Surrogate-model predictions

ML-HSE06 gives substitutional Te on the O site immediately neighbouring substitutional Al on the Hf site in monoclinic HfO2 (P21/c) (remark: shallow levels aren't counted) a +5/+3 level, VBM-referenced of 1.12 eV.
ML-estimated HSE06 predicts that one Te atom in place of a host Si atom paired with Se at a site normally held by C at nearest-neighbour distance in 4H-SiC (remark: shallow levels aren't counted) has a transition level above valence band (+4/+2) of 0.88 eV.
ML-HSE06 gives H in an interstitial position next to vanadium in an interstitial position in baddeleyite (zirconia) (remark: shallow levels aren't counted) a trap level E$_t$ − E$_v$ (+/0) of 3.56 eV.